At the ML-r²SCAN+rVV10 level, Fd-3m LaRh2(110) on Pnnm FeSe2(010) shows a shortest distance across of 2.3 Å.

At the ML-r²SCAN shifted to the HSE06 gap level, Pr2Si2O7 in P-4b2 shows an onset of direct absorption at 1 per μm of 6.7 eV.

According to ML-DFT (r2SCAN), AlPd6Sn in P4/mmm has an interband ε2 (1 eV) of 31.

According to ML-DFT (r2SCAN), CaIrSbSn in Cmc21 has a lowest plasmon of 15 eV.

At the ML-DFT (r2SCAN) level, ZnGa5Al4 in P4/mmm shows a rms Fermi velocity of 14 ×10⁵ m/s.

According to ML-r²SCAN with HSE06 band edges, Mg at the Ga position (MgGa) in Ca2GaTaO6 in I4/m (at the allowed chemical potentials that minimize its formation energy) (remark: further charges may be stable) has a formation energy with Fermi level at valence band top (charge 0) of 1.7 eV.

According to ML-DFT (r2SCAN), Li5Ce5B48 in P4mm has a states at the Fermi level of 0.17 per eV per atom.

According to ML-r²SCAN and HSE06, Y2NbCu3O10 in P-1 has a total infrared intensity of 14153 km/mol.